Task: estimate the ML-r2SCAN+rVV10 result for BaSr2MgS (#123).
Answer: E_form -0.9 eV per atom

Task: estimate the ML-HSE06 with spin–orbit coupling result for Hg0.0625Cd0.75Mg0.1875Se0.3125Te0.6875/MgS0.1875Se0.8125 on MgS0.125Te0.875(001) (remark: this method failed a lab check).
Answer: valence band offset of Hg0.0625Cd0.75Mg0.1875Se0.3125Te0.6875 with respect to MgS0.1875Se0.8125 1.2 eV